Machine-learning estimates, not calculations

- P-62m Pd2Ge(11-21) on Pnma YF3(111): ML-r2SCAN+rVV10 (remark: this method failed a lab check: work of separation) work of separation 0.52 J/m²
- K2PdCl4(001) (P4/mmm)/BaS(100) (Fm-3m) interface: ML-r2SCAN+rVV10 work of separation 0.28 J/m²
- Ce(001) on Nb-ended NbB2(0001) (aluminium diboride structure): ML-r2SCAN+rVV10 (remark: this method has passed no lab check, and failed one on pairs that react) work of separation 3.37 J/m²
- VH2(111) (Fm-3m)/V3Sb(110) (Pm-3n) interface: ML-r2SCAN+rVV10 work of separation 4.01 J/m²